Estimates from a network trained on simulations for materials that may not exist:

[ML-r2SCAN+rVV10 with HSE06 band edges] La2O3 (110) (Ia-3)/Sr2TiO4 (001) (I4/mmm) heterojunction: VBM of the film relative to the substrate = -0.4 eV
[ML-r2SCAN+rVV10 with HSE06 band edges] Bi2Se3O10 (11-1) (C2/c)/BiVO4 (11-1) (C2/c) heterojunction: VBM of the film relative to the substrate = -0.9 eV
[ML-r2SCAN+rVV10 with HSE06 band edges] R-3m La2GeI2(0001) on C2/m Na5NpO6(010): VBM of the film relative to the substrate = 0.8 eV
[ML-r2SCAN+rVV10 with HSE06 band edges] GaGeTe (0001) (R-3m)/Ba3As14 (010) (P21/c) heterojunction: VBM of the film relative to the substrate = 0.7 eV
[ML-r2SCAN+rVV10 with HSE06 band edges] MgSb2O6 (001) (P42/mnm)/Cu2ZnSnS4 (001) (I-4) heterojunction: VBM of the film relative to the substrate = -1.9 eV
[ML-r2SCAN+rVV10 with HSE06 band edges] Sr2Ta2O7 (010) (Cmcm)/Ba2TiO4 (10-1) (P21/c) heterojunction: VBM of the film relative to the substrate = -0.9 eV
[ML-r2SCAN+rVV10 with HSE06 band edges] Fm-3m Na2Se(111) on P-3m1 SrZn2P2(0001): VBM of the film relative to the substrate = -1.4 eV
[ML-r2SCAN+rVV10 with HSE06 band edges] LiF (100) (Fm-3m)/BaMg2Bi2 (0001) (P-3m1) heterojunction, coincidence cell 2: VBM of the film relative to the substrate = -7.1 eV
[ML-r2SCAN+rVV10 with HSE06 band edges] CdSe (10-10) (P63mc)/MgSe (100) (Fm-3m) heterojunction: VBM of the film relative to the substrate = 0.0 eV
[ML-r2SCAN+rVV10 with HSE06 band edges] Ar (111) (Fm-3m)/As2Se3 (010) (P21/c) heterojunction: VBM of the film relative to the substrate = -5.4 eV
[ML-r2SCAN+rVV10 with HSE06 band edges] PbS (100) (Fm-3m)/Th3P4 (100) (I-43d) heterojunction: VBM of the film relative to the substrate = -0.1 eV
[ML-r2SCAN+rVV10 with HSE06 band edges] CoAl2O4 (110) (Fd-3m)/BiOF (001) (P4/nmm) heterojunction: VBM of the film relative to the substrate = 1.7 eV
[ML-r2SCAN+rVV10 with HSE06 band edges] HfO2 (11-1) (P21/c)/BaMg2Sb2 (10-11) (P-3m1) heterojunction: VBM of the film relative to the substrate = -4.1 eV
[ML-r2SCAN+rVV10 with HSE06 band edges] SnO2 (100) (P42/mnm)/BiNbO4 (010) (Pnna) heterojunction: VBM of the film relative to the substrate = -1.8 eV
[ML-r2SCAN+rVV10 with HSE06 band edges] NaF (100) (Fm-3m)/Cs2PtC2 (11-20) (P-3m1) heterojunction: VBM of the film relative to the substrate = -5.4 eV
[ML-r2SCAN+rVV10 with HSE06 band edges] InGaO3 (11-20) (P63/mmc)/Sm2O2Te (103) (I4/mmm) heterojunction (remark: 4f levels left out): VBM of the film relative to the substrate = -2.7 eV
[ML-r2SCAN+rVV10 with HSE06 band edges] TcP3 (100) (Pnma)/CaH2 (001) (Pnma) heterojunction: VBM of the film relative to the substrate = 1.9 eV
[ML-r2SCAN+rVV10 with HSE06 band edges] Cu2O (110) (Pn-3m)/FeGa3 (001) (P42/mnm) heterojunction, coincidence cell 3: VBM of the film relative to the substrate = -0.5 eV
[ML-r2SCAN+rVV10 with HSE06 band edges] CdS (110) (F-43m)/Ag2SiS3 (001) (P21/c) heterojunction: VBM of the film relative to the substrate = -0.4 eV
[ML-r2SCAN+rVV10 with HSE06 band edges] BN (110) (F-43m)/SnO2 (100) (P42/mnm) heterojunction, coincidence cell 2: VBM of the film relative to the substrate = 1.6 eV
[ML-r2SCAN+rVV10 with HSE06 band edges] MgF2 (101) (P42/mnm)/AgCd2GaS4 (010) (Pmn21) heterojunction: VBM of the film relative to the substrate = -4.2 eV
[ML-r2SCAN+rVV10 with HSE06 band edges] CaCl2 (010) (Pnnm)/IrP3 (110) (Im-3) heterojunction: VBM of the film relative to the substrate = -4.1 eV
[ML-r2SCAN+rVV10 with HSE06 band edges] CdCN2 (11-20) (R-3m)/KDyS2 (10-14) (R-3m) heterojunction (remark: 4f levels left out): VBM of the film relative to the substrate = -0.1 eV
[ML-r2SCAN+rVV10 with HSE06 band edges] BN (0001) (P63/mmc)/Li2ZrF6 (10-10) (P-31m) heterojunction: VBM of the film relative to the substrate = 4.0 eV